Rough figures, taken from calculations and perturbed at random.

The approximate HSE06 number for the metastable transition level above valence band (-1/-2) of the carbon-fluorine pair (C_O–Fᵢ) in monoclinic HfO₂ (P2₁/c) (remark: the host may rearrange around C_O–F_i(-1); C_O–F_i can rearrange into a lower defect) is 4.0 eV.
Density functional theory with approximate HSE06 puts the transition level above valence band (+1/0) for the gold-iron pair (Au_Si–Feᵢ) in diamond cubic Si at 0.36 eV.
With approximate r²SCAN, the metastable transition level above valence band (+3/+2) for Hf on Al's site next to a vacancy of O in theta-Al2O3 (C2/m) (remark: Hf_Al–v_O(+3) has rearranged away from the named sites) is 2.2 eV.
The approximate r²SCAN number for the free energy of segregation to grain boundaries of the Ta(Ni) alloy at 700 K is about -1.4 eV.
With exchange and correlation described by approximate HSE06, the segregation energy (from the interior of Si0.75Ge0.25) for Br_i at the Si₀.₇₅Ge₀.₂₅/Si(110) heterointerface (1.19×10¹⁴ atoms/cm²) (remark: another sort of site lies lower; the alloy is an ordered stand-in) is about 0.00 eV.
Density functional theory with approximate r²SCAN+rVV10 with HSE06 band edges puts the valence offset (film less substrate) for nickel oxide (100)/InGaAs₂ (001) [zincblende (100)] at -2.04 eV.
Going by approximate r²SCAN+rVV10 with HSE06 band edges, the hole barrier from the lower sheet into the upper for a vertical lanthanum oxybromide/phosphorene heterostructure of monolayers (remark: this method failed a lab check: barrier for holes) should be 2.4 eV.
Here the segregation energy per defect for the ruthenium (112̄1) grain boundary containing interstitial oxygen (site 1) and interstitial carbon (site 3) is given by approximate r²SCAN (Ansatz, relaxing) as about -0.06 eV.
The approximate r²SCAN upper bound on the migration barrier (within the (1 0 0) plane) for diffusion of zirconium-site tin via zirconium vacancies in ZrO₂ (P2₁/c, monoclinic, 4- charge state) is about 2.85 eV.
The partition energy (inside GaAs less inside Ge) that approximate r²SCAN assigns to Cu_i at the GaAs/Ge(110) heterointerface (1.46×10¹⁴ atoms/cm²) (remark: another sort of site lies lower) is 0.22 eV.
The approximate r²SCAN data give the segregation energy per defect for a (20-21) grain boundary in Ru with C in hole 2 as -0.85 eV.
